Calculated results with some random noise added

formula	space group	system	theory	remark	result
monoclinic HfO2	-	1NN complex of Sr occupying one Hf site with Lu occupying one Hf site	approximate HSE06	the host may rearrange around Lu_Hf–Sr_Hf(-1); the host may rearrange around Sr_Hf(0)	energy released by the reaction Lu_Hf(-1) + Sr_Hf(0) → Lu_Hf–Sr_Hf(-1) 0.54 eV
zircon, ZrSiO4	-	Al on the Si sublattice as a nearest neighbour of substitutional Y on the Zr site	approximate HSE06	-	binding energy for all-neutral constituents 0.68 eV
sapphire (Al2O3)	-	nearest-neighbor pair of an aluminum vacancy and substitutional hafnium on the aluminum sublattice	approximate HSE06	v_Al(+3) can rearrange into a lower defect; the host may rearrange around v_Al(+3); v_Al can rearrange into a lower defect	binding energy for E_F pinned at the valence band's top -0.35 eV
3C-SiC	-	substitutional phosphorus on the silicon sublattice paired with a carbon vacancy	approximate HSE06	-	binding energy (positive if they attract) (P_Si(+1) + v_C(0) + e⁻ → P_Si–v_C(0)) 0.92 eV
cubic Y2O3	-	Ge_Y substitution next to a H atom at an interstitial site	approximate HSE06	-	pair binding energy (Ge_Y(-1) + H_i(-1) → Ge_Y–H_i(-2)) -0.21 eV
HfZrO4	Pc	vacant O site next to one Sc atom in place of a host Hf atom, an ordered alloy	approximate HSE06	-	energy lowering upon pairing, Sc_Hf(-1) + v_O(+2) → Sc_Hf–v_O(+1) 0.82 eV